{"formula": "SrNi2As2O8", "sg": "No. 148", "case": "(01-12) surface, from the bulk band edges", "xc": "ML-DFT-HSE06", "ionization potential [eV]": 7.9}
{"formula": "BaBi2Al4O12", "sg": "No. 87", "case": "(310) surface, from the bulk band edges", "xc": "ML-DFT-r2SCAN", "ionization potential [eV]": 7.1}
{"formula": "YbMoO4F", "sg": "No. 14", "case": "(010) surface, from the bulk band edges", "xc": "ML-DFT-r2SCAN", "ionization potential [eV]": 8.1}
{"formula": "SrV(PO4)2", "sg": "No. 12", "case": "(001) surface, from the bulk band edges", "xc": "ML-r2SCAN+U", "ionization potential [eV]": 4.2}
{"formula": "Ra5BaSe6", "sg": "C2/m", "case": "(101) surface, from the bulk band edges", "xc": "ML-r2SCAN+rVV10", "ionization potential [eV]": 4.5}
{"formula": "Li7USe6", "sg": "R3", "case": "(11-20) surface, from the bulk band edges", "xc": "ML-DFT-r2SCAN", "ionization potential [eV]": 5.3}
{"formula": "RuTeSe", "sg": "No. 61", "case": "(100) surface, from the bulk band edges", "xc": "ML-DFT-r2SCAN", "ionization potential [eV]": 5.2}
{"formula": "KCuMgS2", "sg": "P2/c", "case": "(120) surface, from the bulk band edges", "xc": "ML-r2SCAN+rVV10", "ionization potential [eV]": 4.3}
{"formula": "RbKCd2P2", "sg": "No. 164", "case": "(10-10) surface, from the bulk band edges", "xc": "ML-DFT-r2SCAN", "ionization potential [eV]": 2.7}
{"formula": "ScBO3", "sg": "No. 167", "case": "(11-26) surface, from the bulk band edges", "xc": "ML-DFT-HSE06", "ionization potential [eV]": 8.5}
{"formula": "U(As2S6)2", "sg": "I41/a", "case": "(101) surface, from the bulk band edges", "xc": "ML-DFT-HSE06", "ionization potential [eV]": 6.9}
{"formula": "Na4AgF5", "sg": "No. 71", "case": "(011) surface, from the bulk band edges", "xc": "ML-DFT-HSE06", "ionization potential [eV]": 5.5}
{"formula": "BiCu2O2", "sg": "No. 141", "case": "(001) surface, from the bulk band edges", "xc": "ML-DFT-HSE06", "ionization potential [eV]": 4.8}
{"formula": "YHo3AgAu3S8", "sg": "No. 15", "case": "(10-1) surface, from the bulk band edges", "xc": "ML-DFT-r2SCAN", "remark": "4f levels left out", "ionization potential [eV]": 5.6}
{"formula": "KPuS2", "sg": "No. 166", "case": "(01-12) surface, from the bulk band edges", "xc": "ML-DFT-HSE06", "ionization potential [eV]": 4.5}
{"formula": "InGaTeO6", "sg": "P321", "case": "(0001) surface, from the bulk band edges", "xc": "ML-DFT-HSE06", "ionization potential [eV]": 8.8}
{"formula": "Si39C41", "sg": "No. 81", "case": "(101) surface, from the bulk band edges", "xc": "ML-DFT-HSE06", "ionization potential [eV]": 6.1}
{"formula": "C11H10Cl2CuAtN2S2", "sg": "No. 2", "case": "(010) surface, from the bulk band edges", "xc": "ML-r2SCAN+rVV10", "ionization potential [eV]": 4.5}
{"formula": "PbS", "sg": "No. 63", "case": "(111) surface, from the bulk band edges", "xc": "ML-r2SCAN+rVV10", "ionization potential [eV]": 5.0}
{"formula": "BaB2Se4", "sg": "I4/m", "case": "(001) surface, from the bulk band edges", "xc": "ML-r2SCAN+rVV10", "ionization potential [eV]": 5.5}
{"formula": "Ir2TeS4", "sg": "No. 87", "case": "(110) surface, from the bulk band edges", "xc": "ML-DFT-HSE06", "ionization potential [eV]": 5.3}
{"formula": "Ba3Ca2La10Pt5S25", "sg": "No. 15", "case": "(111) surface, from the bulk band edges", "xc": "ML-DFT-HSE06", "ionization potential [eV]": 5.2}
{"formula": "SrSe3", "sg": "No. 41", "case": "(010) surface, from the bulk band edges", "xc": "ML-r2SCAN+rVV10", "ionization potential [eV]": 4.9}
{"formula": "InS", "sg": "No. 139", "case": "(001) surface, from the bulk band edges", "xc": "ML-DFT-r2SCAN", "ionization potential [eV]": 4.9}